Properties predicted by machine learning for possibly hypothetical materials.

C14H10O4Se2 (C2/c, #15) was studied in ML-r2SCAN+rVV10 shifted to the HSE06 gap, where its birefringence at 589 nm equals 0.43.
Within ML-DFT (r2SCAN), Cs4B9S9 (001) (P-1, #2) (from the bulk band edges) is found to have an EA of 0.95 eV.
Within ML-PBE0, AlAsTa2O8 (Cmm2, #35) is found to have a cell volume per atom of 11.2 Å³ per atom.
La6FeCoNi2Sn3 (P4/mmm, #123) was studied in ML-DFT (r2SCAN), where its average interband contribution to Im(ε) in the 800–2500 nm range equals 29.8.
Ho5GePb3 (P6_3/mcm, #193) was studied in ML-DFT (PBEsol), where its mass per unit volume equals 10.8 g/cc.
CaSr3Mn4O12 (P-6m2, #187) was studied in ML-r2SCAN+U and HSE06, where its maximum thickness-mode electromechanical coupling coefficient k_t² equals 0.00 %.
La6GaAs (P4/mmm, #123) was studied in ML-DFT (r2SCAN), where its LSPR quality factor −ε′/ε″ (λ = 633 nm) equals 0.57.
Within ML-DFT (r2SCAN), Tb4Al13Cu5 (I4/m, #87) is found to have a N(E_F) of 0.250 per eV per atom.
La3YAs3P17 (P2_1, #4) was studied in ML-DFT (r2SCAN), where its mean LO phonon frequency ω_LO equals 19.1 meV.
Within ML-DFT (r2SCAN), YCu2Se2 (Ibam, #72) is found to have an imaginary permittivity ε″ at 633 nm of 5.8.
ReBe22 (Fd-3m, #227) was studied in ML-DFT (r2SCAN), where its L* value equals 78.2.
Within ML-DFT (r2SCAN), Ca2HfVCoO8 (P2_1/c, #14) is found to have an elastic anisotropy (universal index) of 0.119.